Rough figures, taken from calculations and perturbed at random.

Within the approximate HSE06 approximation, the migration barrier (within the (0 0 1) plane) for vacancy-mediated N diffusion on the O sublattice in hexagonal La2O3 (P-3m1, trigonal, q=+1) takes the value about 0.91 eV.
The approximate HSE06 result for the migration barrier (within the (0 0 1) plane) of vacancy-mediated Li diffusion on the Zn sublattice in wurtzite ZnO (P63mc, hexagonal, q=-3) (remark: The guest and the vacancy have formal charges of one sign, so they may repel, and be kept together only by the definition) is 0.96 eV.
Using approximate HSE06, we find that the migration barrier (in all three dimensions) for N diffusing interstitially in rutile GeO2 (P42/mnm, tetragonal, q=-1) is about 2.48 eV.
What does approximate HSE06 give for the migration barrier (along [0 0 1]) of Hf diffusing interstitially in corundum Al2O3 (R-3c, rhombohedral, q=+2)? about 2.8 eV.
Approximate HSE06 predicts the migration barrier (within the (0 0 1) plane) for vacancy-mediated Bi diffusion on the Si sublattice in 4H-SiC (P63mc, hexagonal, q=-2, unpaired electrons: 1) to be about 3.63 eV.
